These calculated values have been blurred a little, so none is exact

Formula, Case, Theory, E_m along [0 0 1] [eV]
polar orthorhombic HfO2, "Au_i diffusion, q=+3", approximate HSE06 hybrid DFT, 2.23